Surrogate-model predictions

We ran estimated r2SCAN+rVV10 on Nb₃Ge(100) on HfRu(100) and found that its interfacial work of separation is 5.09 J/m2.
When Ni₃S₂(10-11) on SrF₂(110) is calculated with estimated r2SCAN+rVV10 (remark: this method failed a lab check: work of separation), the interfacial work of separation is 0.53 J/m2.
When YbPd(110) on KErS₂(0001) is calculated with estimated r2SCAN+rVV10 (remark: this method failed a lab check: work of separation), the interfacial work of separation is 0.35 J/m2.
When Pd(001) on Na2O(110) (antifluorite structure) is calculated with estimated r2SCAN+rVV10 (remark: this method failed a lab check: a work of adhesion's change between two substrates), the interfacial work of separation is 1.48 J/m2.
When Ra(110) on TiSi₂(001) [Cmcm] is calculated with estimated r2SCAN+rVV10, the interfacial work of separation is 1.28 J/m2.
When Sr(001) on TiAl-terminated Ti₃AlN(111) (antiperovskite type) is calculated with estimated r2SCAN+rVV10 (remark: this method has passed no lab check, and failed one on pairs that react), the interfacial work of separation is 1.63 J/m2.
We ran estimated r2SCAN+rVV10 on TmMg(100) on tetragonal ZrO₂(101) (remark: this method failed a lab check: work of separation) and found that its interfacial work of separation is 1.94 J/m2.
When Ga₂Se₃(010) on Mg₂Si(110) is calculated with estimated r2SCAN+rVV10, the interfacial work of separation is 0.98 J/m2.
When Pm-3m Ca3PN(100) on Fm-3m RbBr(100) is calculated with estimated r2SCAN+rVV10, the interfacial work of separation is 0.36 J/m2.
When Pt₂Ge₃(201) on Mo₃Al₂C(100) is calculated with estimated r2SCAN+rVV10, the interfacial work of separation is 3.09 J/m2.
We ran estimated r2SCAN+rVV10 on YPt₃(111) on V₅Si₃(101) and found that its interfacial work of separation is 3.89 J/m2.
When Pt₂Si₃(0001) on NbSe₂(0001) is calculated with estimated r2SCAN+rVV10, the interfacial work of separation is 1.06 J/m2.
When SrBi₂Ta₂O₉(100) on MgAl₂O₄(110) is calculated with estimated r2SCAN+rVV10, the interfacial work of separation is 2.11 J/m2.
We ran estimated r2SCAN+rVV10 on SiTe₂(10-10) on La₂SiO₅(100) (remark: this method failed a lab check: work of separation) and found that its interfacial work of separation is 0.37 J/m2.
We ran estimated r2SCAN+rVV10 on Pd₃S(111) on Ca₂AsI(0001) (remark: this method failed a lab check: work of separation) and found that its interfacial work of separation is 0.81 J/m2.
When PdCoO₂(01-15) on SrCaSi(001) is calculated with estimated r2SCAN+rVV10 (remark: this method failed a lab check: work of separation), the interfacial work of separation is 2.57 J/m2.